Approximate values from a learned model for materials that may not exist:

Compound; Functional; Remark; Valence offset (film less substrate) [eV]
P3121 Te(10-10) on Fm-3m SnTe(110); ML-r2SCAN+rVV10 with HSE06 band edges; -; -0.40
Imm2 SrSi6N8(010) on I-42d CdSnAs2(110); ML-r2SCAN+rVV10 with HSE06 band edges; -; -1.42
Fm-3m NaI(110) on Fm-3m Rb2Se(110); ML-r2SCAN+rVV10 with HSE06 band edges; -; -1.19
R3m InSe(0001) on P-4m2 InGaAs2(100) [zincblende (110)]; ML-r2SCAN+rVV10 with HSE06 band edges; -; -0.72
cubic GeTe(111) deposited on tetragonal ZrO2(100); ML-r2SCAN+rVV10 with HSE06 band edges; -; 4.06
tetragonal SrS2(112) deposited on tetragonal MgH2(110); ML-r2SCAN+rVV10 with HSE06 band edges; -; 2.22
R-3m KTbS2(0001) on P4/nmm ThOS(001); ML-r2SCAN+rVV10 with HSE06 band edges; 4f levels left out; 1.91
TiO2(101) [I4_1/amd] deposited on defect chalcopyrite ZnIn2Se4(100); ML-r2SCAN+rVV10 with HSE06 band edges; -; -2.01
tetragonal ZnF2(100) deposited on tetragonal CuInS2(110); ML-r2SCAN+rVV10 with HSE06 band edges; -; -3.98
trigonal Te(10-10) deposited on tetragonal ZrO2(001); ML-r2SCAN+rVV10 with HSE06 band edges; -; 3.84
monoclinic ZrO2(110) deposited on cubic SrTe(100); ML-r2SCAN+rVV10 with HSE06 band edges; -; -2.88
Fm-3m PbF2(110) on Pm-3m KZnF3(100); ML-r2SCAN+rVV10 with HSE06 band edges; -; 0.61
cubic CdS(100) deposited on orthorhombic Ba2ZnAs2(010); ML-r2SCAN+rVV10 with HSE06 band edges; -; -1.55
Fm-3m RbCl(110) on Pnnm In4Se3(010); ML-r2SCAN+rVV10 with HSE06 band edges; -; -3.29
eulytite-type Bi4Ge3O12(110) deposited on emplectite BiCuS2(001); ML-r2SCAN+rVV10 with HSE06 band edges; -; -1.70
tetragonal Th2N2Te(103) deposited on cubic TiNiSn(110); ML-r2SCAN+rVV10 with HSE06 band edges; -; -0.72
orthorhombic AlInN2(010) [wurtzite (10-10)] deposited on trigonal Er2O2Se(0001); ML-r2SCAN+rVV10 with HSE06 band edges; 4f levels left out; -0.91
P-4m2 AlGaAs2(100) [zincblende (110)] on P-4m2 CdZnTe2(100) [zincblende (110)]; ML-r2SCAN+rVV10 with HSE06 band edges; -; 0.07
tetragonal KInTe2(100) deposited on α-SeO2(100); ML-r2SCAN+rVV10 with HSE06 band edges; -; 3.32
P-3m1 BaMg2Bi2(10-11) on I4/mcm AgAuF4(110); ML-r2SCAN+rVV10 with HSE06 band edges; -; 2.07
Fm-3m NaCl(100) on R-3m Ca2AsI(10-14); ML-r2SCAN+rVV10 with HSE06 band edges; -; -4.15
orthorhombic AlTaO4(010) deposited on tetragonal AcOCl(001); ML-r2SCAN+rVV10 with HSE06 band edges; -; 0.34
rhombohedral Sr2NBr(0001) deposited on tetragonal Rb2HgO2(001); ML-r2SCAN+rVV10 with HSE06 band edges; -; -1.62
cubic SiC2N4(111) deposited on tetragonal CuGaS2(110); ML-r2SCAN+rVV10 with HSE06 band edges; -; -1.60
rhombohedral KDyS2(0001) deposited on rhombohedral InSe(0001); ML-r2SCAN+rVV10 with HSE06 band edges; 4f levels left out; 1.24
tetragonal CdZnTe2(100) [zincblende (110)] deposited on orthorhombic LaScO3(100); ML-r2SCAN+rVV10 with HSE06 band edges; -; 2.46
rhombohedral CaGa2As2(10-14) deposited on monoclinic As2Te3(100); ML-r2SCAN+rVV10 with HSE06 band edges; -; 1.19
rhombohedral CuGaO2(01-12) deposited on orthorhombic Ba2PdF6(100); ML-r2SCAN+rVV10 with HSE06 band edges; -; 2.10
P63mc AlN(10-10) on I-42d CuBSe2(110); ML-r2SCAN+rVV10 with HSE06 band edges; -; -1.94
cubic CdTe(110) deposited on hexagonal MoSe2(0001); ML-r2SCAN+rVV10 with HSE06 band edges; -; -0.14
cubic BaTe(100) deposited on cubic SrTiO3(100), fit 3; ML-r2SCAN+rVV10 with HSE06 band edges; -; 2.59
tetragonal SrAu2O4(100) deposited on zircon-type YVO4(110); ML-r2SCAN+rVV10 with HSE06 band edges; -; 1.37